Co(GaO3)2·2H2O (space group P2_1/c, no. 14)
functional: ML-r2SCAN+U+rVV10
hole mass: 9.9 m_e

amorphous Si53Al42Ti5 oxynitride with 17% N
functional: ML-HSE06
remark: a learned potential made the glass
predicted gap with tail states: 3.75 eV

Si0.8125Ge0.1875–Si0.78125Ge0.1875Sn0.03125 heterointerface, coherently strained to (001)-oriented Si
functional: ML-HSE06+SOC
remark: this method failed a lab check
hole barrier from the first layer into the second: -0.13 eV

CsNa2Yb2SnF13 (space group P-1, no. 2)
functional: ML-r2SCAN
remark: without LO-TO splitting
highest zone-center phonon frequency: 563 cm-1

glassy silicon tantalum oxide (Ta/(Si+Ta) = 0.02)
functional: ML-HSE06
remark: a learned potential made the glass
predicted gap with tail states: 6.26 eV

silver, Rh as a dilute alloying solute
functional: ML-r2SCAN
heat of solution from its element: 0.75 eV

Li4V4NiSn9O3 (space group P2/c)
functional: ML-r2SCAN+U
formation energy: -0.76 eV/atom

amorphous Hf74Ti16Lu10 oxide
functional: ML-r2SCAN with HSE06's shift
remark: a learned potential made the glass; this method failed a lab check
predicted Tauc gap: 4.36 eV